Estimates for ideal, clean interfaces

## tetragonal TiAl(101)/rhombohedral ZnPdF6(0001) junction
surrogate r²SCAN+rVV10 results
remark: this method failed a lab check: work of separation
work of separation: 6.01 J/m²

## Pm-3m YbHg(100) on P63mc AlN(11-20)
surrogate r²SCAN+rVV10 results
remark: this method failed a lab check: work of separation
work of separation: 2.08 J/m²

## cubic Co2MnSi(110)/orthorhombic LaRh(001) junction
surrogate r²SCAN+rVV10 results
work of separation: 2.8 J/m²

## cubic Li2Se(111)/orthorhombic Ag2BaSnSe4(010) junction
surrogate r²SCAN+rVV10 results
work of separation: 0.28 J/m²

## Sc(0001)/SnO2(110) (rutile type)
surrogate r²SCAN+rVV10 results
remark: this method failed a lab check: a work of adhesion's change between two substrates
work of separation: 4.8 J/m²

## D8m W5Si3(100)/CsCl-type HoRh(110) junction
surrogate r²SCAN+rVV10 results
work of separation: 2.91 J/m²

## A15 Cr3Si(100)/body-centered cubic Li(100) junction
surrogate r²SCAN+rVV10 results
work of separation: 2.13 J/m²

## hexagonal Nb3Se4(10-10)/orthorhombic Ag2O3(010) junction
surrogate r²SCAN+rVV10 results
remark: this method failed a lab check: work of separation
work of separation: 3.68 J/m²